Estimates, from a fitted model

For each compound: ML-estimated fundamental band gap [electron volts]; ML-estimated melting point [K]; ML-estimated bulk modulus [gigapascals]; ML-estimated high-frequency permittivity; ML-estimated rigidity [gigapascals]
BaLaGaS<sub>4</sub> (barium lanthanum gallium sulfide): 3.28 1600 43.9 5.4 23.4
Zn<sub>1.1</sub>Ga<sub>1.05</sub>Al<sub>0.75</sub>Ge<sub>0.1</sub>O<sub>4</sub>: 5.05 1900 182 3.27 78
S<sub>0.7</sub>Se<sub>0.3</sub>: 2.29 390 10.4 5.5 6.9
LaGePO: 1.09 1500 72 9.1 33.9
Na2ZrF2(TeO3)2: 4.06 1100 40.6 3.26 24.5
Ca2HfO4 (space group Pbam): 5.90 2500 130 3.72 77
Na0.9K0.1SrAs: 1.31 1400 37.5 7.3 24.5
KCa<sub>0.98</sub>Zn<sub>0.02</sub>F<sub>3</sub> (potassium calcium zinc fluoride): 10.69 1400 51 1.93 28.3
KBa2BCl2O3: 5.89 1300 36.6 2.70 15.7
Ba<sub>0.6</sub>Zn<sub>0.4</sub>Sm<sub>2</sub>Te<sub>4</sub> (barium zinc samarium telluride): 1.09 1600 40.2 8.6 21.9
K<sub>2</sub>AlGaTe<sub>4</sub> (potassium aluminum gallium telluride): 1.88 1100 19.6 6.0 11.9
cubic Zn<sub>0.1</sub>Co<sub>2.9</sub>O<sub>4</sub> (zinc cobalt oxide) (space group Fd-3m): 1.69 1900 227 6.6 79
Gd<sub>0.1</sub>Ne<sub>0.9</sub>: 10.79 83 4.11 1.94 3.71
Rb<sub>6</sub>Zn<sub>9</sub>Sn<sub>7</sub>S<sub>26</sub> (rubidium zinc tin sulfide): 2.79 1100 23.8 4.49 13.9
Fe<sub>0.61</sub>Ga<sub>0.39</sub>N (iron gallium nitride): 0.95 1600 169 10.0 72
BiSb<sub>2</sub>S<sub>4</sub>Br: 1.49 850 28.8 10.8 15.7
La3SiAgTe7: 1.33 1400 43.7 8.9 22.9
CdTe<sub>0.1</sub>Se<sub>0.9</sub>: 1.61 1400 52 6.4 15.6
CsZr<sub>0.7</sub>Te<sub>1.3</sub>O<sub>6</sub>: 3.41 1500 63 3.32 37.0
Ba<sub>2</sub>Fe<sub>0.99</sub>Cd<sub>0.01</sub>SbS<sub>5</sub>: 1.17 1300 38.6 6.1 17.9
La<sub>4</sub>Zn(SbS<sub>5</sub>)<sub>2</sub>: 1.97 1400 53 7.1 26.2
Sn0.3Pb0.7O2: 1.74 1400 159 5.8 61
W<sub>0.96</sub>Te<sub>0.04</sub>O<sub>2</sub>: 0.99 1900 237 7.4 96
CaLa<sub>0.7</sub>V<sub>0.3</sub>O<sub>3</sub> (calcium lanthanum vanadium oxide): 3.29 2000 108 3.93 51
Rh<sub>0.67</sub>Te<sub>0.8</sub>S<sub>1.2</sub>: 0.90 1200 88 15.2 49.6
CrGe<sub>0.001</sub>Se<sub>1.999</sub>: 0.62 1300 43.2 13.5 27.0
InAs<sub>0.94</sub>P<sub>0.06</sub>: 0.44 1100 59 12.1 29.0
Co<sub>2.4</sub>Ni<sub>0.6</sub>V<sub>2</sub>O<sub>8</sub> (cobalt nickel vanadium oxide): 1.93 1400 123 4.65 52
Ni<sub>0.9</sub>Mg<sub>0.1</sub>O (nickel magnesium oxide): 3.86 2100 190 4.91 93
Cs2VAgSe4: 1.41 1000 16.8 4.99 7.3
Pr4Cl3BrO4: 4.79 1700 80 4.09 39.6
AuF<sub>6</sub>Sb: 2.79 440 14.4 2.47 6.2